formula	symmetry	method	εs
WTa₂Ba₄O₁₂	R3m, rhombohedral	ML-r2SCAN	46
Pb₂P₂O₇ (lead pyrophosphate)	P-1, triclinic	ML-r2SCAN	21